InGaAs (In content 25%)/InAlSb (In content 12.5%) heterojunction, pseudomorphic on InP(001) / ML-HSE06 + spin-orbit coupling (remark: this method failed a lab check) / hole barrier from the first layer into the second -0.43 eV
AlAs0.6875P0.3125/InP on InP(110) / ML-HSE06 + spin-orbit coupling (remark: this method failed a lab check) / hole barrier from the first layer into the second 0.01 eV
In0.8125Ga0.1875As0.875Sb0.125/AlAsSb (Sb content 93.75%) heterojunction, pseudomorphic on In0.3125Al0.6875Sb(001) / ML-HSE06 + spin-orbit coupling (remark: this method failed a lab check) / hole barrier from the first layer into the second 0.09 eV
SiGe (Ge content 78.125%)/Si heterojunction, pseudomorphic on Sn(001) / ML-HSE06 + spin-orbit coupling (remark: this method failed a lab check) / hole barrier from the first layer into the second 0.35 eV
SiGe (Ge content 43.75%)/SiGe (Ge content 28.125%) heterojunction, pseudomorphic on Si0.5Ge0.5(001) / ML-HSE06 + spin-orbit coupling (remark: this method failed a lab check) / hole barrier from the first layer into the second 0.09 eV
In0.1875Al0.75Ga0.0625As/AlP heterojunction, pseudomorphic on In0.5Al0.5As(001) / ML-HSE06 + spin-orbit coupling (remark: this method failed a lab check) / hole barrier from the first layer into the second 0.29 eV
GaAsP (P content 31.25%)/In0.0625Al0.9375As0.5625P0.4375 heterojunction, pseudomorphic on GaP0.9375Sb0.0625(001) / ML-HSE06 + spin-orbit coupling (remark: this method failed a lab check) / hole barrier from the first layer into the second 0.60 eV
HgZnS (Hg content 31.25%)/SiGe (Ge content 68.75%) heterojunction, pseudomorphic on GaAs(110) / ML-HSE06 + spin-orbit coupling (remark: this method failed a lab check) / hole barrier from the first layer into the second -1.44 eV
In0.5625Al0.4375As0.8125P0.1875/InAlP (In content 75%) heterojunction, pseudomorphic on In0.25Al0.75As(001) / ML-HSE06 + spin-orbit coupling (remark: this method failed a lab check) / hole barrier from the first layer into the second 0.35 eV
In0.125Al0.875As0.5P0.5/ZnSe heterojunction, pseudomorphic on GaAs(001) / ML-HSE06 + spin-orbit coupling (remark: this method failed a lab check) / hole barrier from the first layer into the second 0.32 eV
In0.25Al0.75As/In0.6875Ga0.3125As on In0.375Al0.625As(001) / ML-HSE06 + spin-orbit coupling (remark: this method failed a lab check) / hole barrier from the first layer into the second -0.47 eV
In0.3125Ga0.6875As0.3125Sb0.6875/Al0.8125Ga0.1875As0.4375Sb0.5625 on In0.875Al0.125As(001) / ML-HSE06 + spin-orbit coupling (remark: this method failed a lab check) / hole barrier from the first layer into the second 0.48 eV
InAsSb (Sb content 12.5%)/AlGaSb (Al content 75%) heterojunction, pseudomorphic on InP0.5625Sb0.4375(001) / ML-HSE06 + spin-orbit coupling (remark: this method failed a lab check) / hole barrier from the first layer into the second -0.14 eV
Al0.0625Ga0.9375As0.75P0.25/AlAs heterojunction, pseudomorphic on ZnSe(001) / ML-HSE06 + spin-orbit coupling (remark: this method failed a lab check) / hole barrier from the first layer into the second 0.47 eV
Si0.46875Ge0.4375Sn0.09375/GaAs0.375P0.3125Sb0.3125 heterojunction, pseudomorphic on ZnTe(001) / ML-HSE06 + spin-orbit coupling (remark: this method failed a lab check) / hole barrier from the first layer into the second 0.11 eV
Si/SnGe (Ge content 6.25%) heterojunction, pseudomorphic on Si0.40625Ge0.59375(001) / ML-HSE06 + spin-orbit coupling (remark: this method failed a lab check) / hole barrier from the first layer into the second -1.18 eV
Si0.15625Ge0.84375/Si0.9375Sn0.0625 on Si(001) / ML-HSE06 + spin-orbit coupling (remark: this method failed a lab check) / hole barrier from the first layer into the second 0.63 eV
In0.25Al0.25Ga0.5As/AlAsP (P content 12.5%) heterojunction, pseudomorphic on AlP0.3125Sb0.6875(110) / ML-HSE06 + spin-orbit coupling (remark: this method failed a lab check) / hole barrier from the first layer into the second 0.37 eV
InGaSb (In content 87.5%)/AlSb heterojunction, pseudomorphic on GaSb(001) / ML-HSE06 + spin-orbit coupling (remark: this method failed a lab check) / hole barrier from the first layer into the second 0.71 eV
In0.25Al0.1875Ga0.5625As/In0.5Al0.5As0.0625P0.9375 heterojunction, pseudomorphic on In0.8125Al0.1875As(001) / ML-HSE06 + spin-orbit coupling (remark: this method failed a lab check) / hole barrier from the first layer into the second 0.47 eV
Zn0.0625Cd0.9375S/AlAs on AlAs0.9375Sb0.0625(001) / ML-HSE06 + spin-orbit coupling (remark: this method failed a lab check) / hole barrier from the first layer into the second -0.99 eV
InGaAs (In content 62.5%)/InAlAs (In content 68.75%) heterojunction, pseudomorphic on Si0.03125Ge0.96875(110) / ML-HSE06 + spin-orbit coupling (remark: this method failed a lab check) / hole barrier from the first layer into the second 0.14 eV
AlGaP (Al content 31.25%)/Al0.8125Ga0.1875As0.25P0.75 heterojunction, pseudomorphic on GaAs(001) / ML-HSE06 + spin-orbit coupling (remark: this method failed a lab check) / hole barrier from the first layer into the second 0.22 eV
In0.4375Al0.1875Ga0.375As0.25P0.75/In0.375Ga0.625P on MgS0.8125Te0.1875(110) / ML-HSE06 + spin-orbit coupling (remark: this method failed a lab check) / hole barrier from the first layer into the second -0.03 eV
InAlAs (In content 12.5%)/Ge heterojunction, pseudomorphic on Si0.25Ge0.75(001) / ML-HSE06 + spin-orbit coupling (remark: this method failed a lab check) / hole barrier from the first layer into the second -1.05 eV
AlGaN (Al content 6.25%)/MgZnO (Mg content 18.75%) heterojunction, pseudomorphic on Al0.8125Ga0.1875N(0001) / ML-HSE06 + spin-orbit coupling (remark: this method failed a lab check) / hole barrier from the first layer into the second 0.00 eV
InAlP (In content 18.75%)/InAsP (P content 31.25%) heterojunction, pseudomorphic on GaAs(001) / ML-HSE06 + spin-orbit coupling (remark: this method failed a lab check) / hole barrier from the first layer into the second -0.98 eV
AlGaAs (Al content 75%)/AlAsP (P content 31.25%) heterojunction, pseudomorphic on GaAs(001) / ML-HSE06 + spin-orbit coupling (remark: this method failed a lab check) / hole barrier from the first layer into the second 0.26 eV
AlSb/InAlAs (In content 75%) heterojunction, pseudomorphic on InP(001) / ML-HSE06 + spin-orbit coupling (remark: this method failed a lab check) / hole barrier from the first layer into the second 0.54 eV
SiGe (Ge content 43.75%)/InAlP (In content 25%) heterojunction, pseudomorphic on GaAs(001) / ML-HSE06 + spin-orbit coupling (remark: this method failed a lab check) / hole barrier from the first layer into the second 0.97 eV
In0.3125Al0.6875As0.75Sb0.25/In0.5Ga0.5As0.8125P0.1875 on InP(001) / ML-HSE06 + spin-orbit coupling (remark: this method failed a lab check) / hole barrier from the first layer into the second 0.02 eV
GaAs/In0.1875Ga0.8125As0.875Sb0.125 on GaAs0.1875P0.8125(001) / ML-HSE06 + spin-orbit coupling (remark: this method failed a lab check) / hole barrier from the first layer into the second -0.32 eV